Surrogate-model predictions

We ran ML-estimated r2SCAN+rVV10 on CuS2(100) covered by ScPt3(100) and found that its ideal work of separation is 2.51 J m⁻².
When Nb5Si3(100) covered by HfSi(210) is calculated with ML-estimated r2SCAN+rVV10, the ideal work of separation is 3.68 J m⁻².
We ran ML-estimated r2SCAN+rVV10 on FeSi(100) covered by ScGe2(010) (remark: this method failed a lab check: work of separation) and found that its ideal work of separation is 3.11 J m⁻².
We ran ML-estimated r2SCAN+rVV10 on rhombohedral Ga2O3(10-11) covered by W2C(010) (remark: this method failed a lab check: work of separation) and found that its ideal work of separation is 3.19 J m⁻².
When P63/mmc Re(0001) on Fm-3m Co(111) is calculated with ML-estimated r2SCAN+rVV10, the ideal work of separation is 4.7 J m⁻².
We ran ML-estimated r2SCAN+rVV10 on Zr3AlN(001) covered by BaAg2(011) and found that its ideal work of separation is 1.75 J m⁻².
When C2/m NbSb2(10-1) on P63/mmc Os(10-10) is calculated with ML-estimated r2SCAN+rVV10, the ideal work of separation is 2.76 J m⁻².
We ran ML-estimated r2SCAN+rVV10 on TiSi2(001) [Fddd] covered by PtSb(10-11) and found that its ideal work of separation is 3.14 J m⁻².
When Fm-3m TiN(100) on P42/n Ag4SiO4(101) is calculated with ML-estimated r2SCAN+rVV10 (remark: this method failed a lab check: work of separation), the ideal work of separation is 1.83 J m⁻².
We ran ML-estimated r2SCAN+rVV10 on YB12(110) covered by LaRu2(110) and found that its ideal work of separation is 4.73 J m⁻².
We ran ML-estimated r2SCAN+rVV10 on Fm-3m Cu(100) on Fd-3m LaNi2(110) and found that its ideal work of separation is 3.25 J m⁻².
We ran ML-estimated r2SCAN+rVV10 on InGaP2(100) [zincblende (110)] covered by ZnSe(110) and found that its ideal work of separation is 1.42 J m⁻².
We ran ML-estimated r2SCAN+rVV10 on BaZnF4(010) covered by Y3Ge5(001) (remark: this method failed a lab check: work of separation) and found that its ideal work of separation is 0.44 J m⁻².
When monoclinic MoO2(010) covered by ZrIr3(111) is calculated with ML-estimated r2SCAN+rVV10, the ideal work of separation is 2.86 J m⁻².
When NdSb(100) covered by TaP(101) is calculated with ML-estimated r2SCAN+rVV10, the ideal work of separation is 1.77 J m⁻².
We ran ML-estimated r2SCAN+rVV10 on Ru(0001) on an IrO2(110) (rutile structure) substrate (remark: this method has passed no lab check, and failed one on pairs that react) and found that its ideal work of separation is 2.99 J m⁻².